PdTe₂ contact to 1L GeSe; ML-r2SCAN+rVV10 with HSE06 band edges (remark: this method failed a lab check); electron barrier: 1.30 eV